{"formula": "1L-ZrS3 on a Pt(100) electrode", "xc": "ML-r²SCAN+rVV10", "energy per unit area to separate the interface into unrelaxed slabs [J/m²]": 2.35}
{"formula": "amorphous Ga54Se38P8", "xc": "ML-DFT (r2SCAN)", "remark": "a learned potential made the glass", "density ρ [g cm⁻³]": 4.93}